Properties predicted by machine learning for materials that may not exist (not simulated directly):

Calculations on ordered Ca2Hf0.75Zr0.25Te3 (Ima2, no. 46) with ML-r²SCAN yield a predicted energy band gap of 0.00 eV.

Calculations on the (100) surface of Zn3BeTe4 (P-43m, no. 215) with an ML model of the study of adsorption in HSE06+D4 (starting from r2SCAN's structures) yield an adsorption energy ΔE_O calculated with HSE06+D4 of 0.89 eV.

With ML-r2SCAN+rVV10 with HSE06 band edges, we obtain for the rhombohedral LaCuO3(01-12)/rock-salt MgO(100) contact (remark: this method failed a lab check) a φBn of 4.71 eV.

Calculations on the (0001) surface of PbCu3TeO7 (R-3m, no. 166) with ML-r²SCAN yield an ionisation energy of 4.61 eV.

With ML-r2SCAN+rVV10, we obtain for amorphous Al57Sn28Zn15 oxide (remark: a learned potential made the glass) a gravimetric density of 4.70 g/cc.

Calculations on the (100) surface of ordered Co2Ga0.75Al0.25As3 (I-4, no. 82) with ML-r²SCAN yield a specific surface energy of 1.11 J/m2.

Calculations on NaFeHfS4 (Cm, no. 8) with ML-r²SCAN yield an effective mass (holes) of 1.15 m0.

With ML-r2SCAN+rVV10 with HSE06 band edges, we obtain for hexagonal Sc2O2S(0001) on a cubic GaAs(110) substrate an Ev(Sc2O2S) - Ev(GaAs) of -1.51 eV.